Approximate values from a learned model.

At the ML-r2SCAN level, Ca2NiO12Y6 [P4/n] (remark: without LO-TO splitting) shows a highest Γ-point phonon frequency of 651 cm^-1.

According to ML-r2SCAN, Be6MgNa9P11YZn4 [R3m] (remark: without LO-TO splitting) has a highest Γ-point phonon frequency of 580 cm^-1.

According to ML-r2SCAN, F6SrZn2 [C2/m] (remark: without LO-TO splitting) has a highest Γ-point phonon frequency of 466 cm^-1.

According to ML-r2SCAN+U, BaCd2NiO4 [P4/nmm] (remark: without LO-TO splitting) has a highest Γ-point phonon frequency of 605 cm^-1.

According to ML-r2SCAN, Fe3Sb2 [R-3m] (remark: without LO-TO splitting) has a highest Γ-point phonon frequency of 269 cm^-1.

According to ML-r2SCAN, HgO4Sr3 [Cmmm] (remark: without LO-TO splitting) has a highest Γ-point phonon frequency of 439 cm^-1.

At the ML-r2SCAN level, Cu3Si (tricopper silicide) [I4/mmm] (remark: without LO-TO splitting) shows a highest Γ-point phonon frequency of 284 cm^-1.

At the ML-r2SCAN level, B3ClO9Ra5 [C2221] (remark: without LO-TO splitting) shows a highest Γ-point phonon frequency of 1283 cm^-1.

At the ML-r2SCAN+U level, NiPt2Zn6 [P-31m] (remark: without LO-TO splitting) shows a highest Γ-point phonon frequency of 228 cm^-1.

According to ML-r2SCAN, ZnAl2Si [P4/mmm] (remark: without LO-TO splitting) has a highest Γ-point phonon frequency of 318 cm^-1.

According to ML-r2SCAN+U, N4NiWZr [Cmcm] (remark: without LO-TO splitting) has a highest Γ-point phonon frequency of 941 cm^-1.

According to ML-r2SCAN, Ca3Ga2O12Si3 garnet (remark: without LO-TO splitting) has a highest Γ-point phonon frequency of 974 cm^-1.

According to ML-r2SCAN, InFeTeO6 [I4] (remark: without LO-TO splitting) has a highest Γ-point phonon frequency of 751 cm^-1.

At the ML-r2SCAN0 level, CsYPdF10 [I41/amd] (remark: without LO-TO splitting) shows a highest Γ-point phonon frequency of 706 cm^-1.

According to ML-r2SCAN, ordered Ta0.8Nb0.2C [P-3m1] (remark: without LO-TO splitting) has a highest Γ-point phonon frequency of 679 cm^-1.

At the ML-r2SCAN level, LaTiSbO6 [P-31c] (remark: without LO-TO splitting) shows a highest Γ-point phonon frequency of 703 cm^-1.